Estimated by a model fitted to DFT

{"formula": "monoclinic HfO2", "case": "Li occupying one Hf site with one Ti atom in place of a host Hf atom as its nearest neighbour", "xc": "ML-predicted HSE06", "fixed-charge binding energy (q = -4) [eV]": -0.47}
{"formula": "InGaZnO4", "sg": "P2/m", "case": "Ti on Ga's site next to a vacancy of O, an ordered alloy", "xc": "surrogate HSE06", "binding energy (positive if they attract) (Ti_Ga(+1) + v_O(+2) → Ti_Ga–v_O(+3)) [eV]": -0.72}